The room-temperature ML-estimated Young modulus of Ag1 F4 Y1 comes to 70 GPa. The ML-estimated Young modulus characteristic of Cd1 Ge2 Sb2 Ti1 is 49.3 GPa. At ambient conditions the ML-estimated Young's modulus of CrY₀.₀₀₉₇N₀.₉₆₀₃ is 440 GPa. Subject: IrCuSi ML-estimated elastic modulus
Hi, the value is 228 GPa. Mg₂Ge₀.₂₃C₀.₇₇ has an ML-estimated elastic modulus of approximately 160 gigapascals. Furthermore, Ag1 Ge1 Pr1 exhibits an ML-estimated elastic modulus of 120 GPa.